Sr$_5$Li$_2$I$_4$O$_4$ in No. 160 by ML-r2SCAN+rVV10 => distance to the next valence band 0.00 eV
ordered BeSe$_{0.25}$Te$_{0.75}$ in No. 160 by ML-r2SCAN meta-GGA => distance to the next valence band 0.00 eV
C$_9$H$_{19}$ClN$_2$O$_2$Se$_2$Si in No. 7 by ML-r2SCAN+rVV10 => distance to the next valence band 0.00 eV
RbV3O8 in P21/m by ML-r2SCAN+rVV10 => distance to the next valence band 0.00 eV
Rb2SiTe2S in C2/m by ML-r2SCAN+rVV10 => distance to the next valence band 0.05 eV
Li$_3$H$_5$Se$_4$O$_{16}$ in No. 2 by ML-r2SCAN meta-GGA => distance to the next valence band 0.01 eV
Dy4SnMoSe2O12 in C2 by ML-r2SCAN meta-GGA => distance to the next valence band 0.24 eV
K$_2$LiPS$_4$ in No. 121 by ML-r2SCAN+rVV10 => distance to the next valence band 0.07 eV
Cs$_4$BeZnH$_8$ in No. 2 by ML-r2SCAN meta-GGA => distance to the next valence band 0.07 eV
Si$_4$Pb(PO$_4$)$_6$ in No. 146 by ML-r2SCAN+U => distance to the next valence band 0.02 eV
Cs$_4$K$_2$Ti$_2$SnO$_9$ in No. 65 by ML-r2SCAN meta-GGA => distance to the next valence band 0.00 eV
C4H2Cl2N2O in P21/c by ML-r2SCAN+rVV10 => distance to the next valence band 0.00 eV
Ca4Ga6O12S in I-43m by ML-r2SCAN meta-GGA => distance to the next valence band 0.00 eV
Na$_4$Ce$_3$In$_2$Br$_9$ in No. 160 by ML-r2SCAN+rVV10 => distance to the next valence band 0.04 eV
C$_{15}$H$_{10}$N$_2$O in No. 2 by ML-r2SCAN+rVV10 => distance to the next valence band 0.08 eV
Sn$_3$Ir$_2$S$_3$ in No. 148 by ML-r2SCAN+rVV10 => distance to the next valence band 0.86 eV
Li4IrTcO6 in C2 by ML-r2SCAN meta-GGA => distance to the next valence band 0.12 eV
Sr2YAsO6 in R-3 by ML-r2SCAN meta-GGA => distance to the next valence band 0.01 eV
SrRuF6 in R-3m by ML-r2SCAN meta-GGA => distance to the next valence band 0.80 eV
CsYI$_4$ in No. 14 by ML-r2SCAN+rVV10 => distance to the next valence band 0.00 eV
KCaScF$_6$ in No. 163 by ML-r2SCAN+rVV10 => distance to the next valence band 0.00 eV
MgAl$_{10}$O$_{16}$ in No. 160 by ML-r2SCAN+rVV10 => distance to the next valence band 0.01 eV
BaAg2HfF8 in P3 by ML-r2SCAN meta-GGA => distance to the next valence band 0.00 eV
Cd$_2$OF$_2$ in No. 73 by ML-r2SCAN meta-GGA => distance to the next valence band 0.11 eV